Estimated by a model fitted to DFT

1. Si(100) covered by Sc3InN(100): ML-r²SCAN+rVV10 (remark: this method failed a lab check: work of separation) ideal work of separation (W_sep) 2.54 J/m²
2. Pm-3m ScPt3(111) on P213 PtAl(100): ML-r²SCAN+rVV10 ideal work of separation (W_sep) 3.44 J/m²
3. P4/nmm ZrS(001) on Fm-3m BaF2(110): ML-r²SCAN+rVV10 (remark: this method failed a lab check: work of separation) ideal work of separation (W_sep) 0.55 J/m²
4. MgI2(0001) covered by FePt(001): ML-r²SCAN+rVV10 (remark: this method failed a lab check: work of separation) ideal work of separation (W_sep) 0.3 J/m²
5. LuTaO4(010) covered by WSe2(0001): ML-r²SCAN+rVV10 ideal work of separation (W_sep) 0.28 J/m²
6. PtSi(100) covered by hexagonal Co(10-10): ML-r²SCAN+rVV10 ideal work of separation (W_sep) 3.51 J/m²
7. RbLaO2(10-14) covered by Ag2BaSnS4(100): ML-r²SCAN+rVV10 ideal work of separation (W_sep) 0.48 J/m²
8. V3Sb(111) covered by MgB2(10-10): ML-r²SCAN+rVV10 ideal work of separation (W_sep) 6.13 J/m²
9. P21/m MoTe2(001) on P-3m1 CaMg2Sb2(0001): ML-r²SCAN+rVV10 (remark: this method failed a lab check: work of separation) ideal work of separation (W_sep) 0.41 J/m²
10. Pd4S(100) covered by Pt2B(10-10): ML-r²SCAN+rVV10 ideal work of separation (W_sep) 3.56 J/m²
11. CsICl2(01-12) covered by rhombohedral LaAlO3(0001): ML-r²SCAN+rVV10 ideal work of separation (W_sep) 0.41 J/m²
12. BaAu2O4(110) covered by MgTa2O6(101): ML-r²SCAN+rVV10 ideal work of separation (W_sep) 0.92 J/m²